{"formula": "La2O2Se (lanthanum oxyselenide)", "sg": "#58", "case": "O–Se exchange defect, charge: 0", "xc": "ML-DFT-r2SCAN", "formation energy of a close antisite pair [eV]": 4.14}
{"formula": "Pt3C", "sg": "#99", "case": "C–Pt exchange defect, charge: 0", "xc": "ML-DFT-r2SCAN", "formation energy of a close antisite pair [eV]": 4.95}